{"formula": "Cu1 Fe2", "sg": "Fd-3m", "xc": "ML-DFT (r2SCAN)", "predicted band gap including spin-orbit coupling [eV]": 0.00}
{"formula": "Pd3CuAl4", "sg": "R3", "xc": "ML-DFT (r2SCAN)", "predicted band gap including spin-orbit coupling [eV]": 0.00}
{"formula": "BaSi3In4", "sg": "P4/mmm", "xc": "ML-DFT (r2SCAN)", "predicted band gap including spin-orbit coupling [eV]": 0.00}
{"formula": "Ba1 Cd2 O8 Pb2 U1", "sg": "P21/c", "xc": "ML-DFT (r2SCAN)", "predicted band gap including spin-orbit coupling [eV]": 1.65}
{"formula": "Al1 F7 Ni1", "sg": "P21", "xc": "ML-hybrid DFT (HSE06)", "predicted band gap including spin-orbit coupling [eV]": 3.04}
{"formula": "Sb1 Se2 Te1", "sg": "P1", "xc": "ML-hybrid DFT (HSE06)", "predicted band gap including spin-orbit coupling [eV]": 0.91}
{"formula": "Ca6 Pd1 Pt5", "sg": "Cmmm", "xc": "ML-DFT (r2SCAN)", "predicted band gap including spin-orbit coupling [eV]": 0.00}
{"formula": "Cu1 La1 S4 Tl1", "sg": "P21/m", "xc": "ML-DFT (r2SCAN)", "predicted band gap including spin-orbit coupling [eV]": 0.02}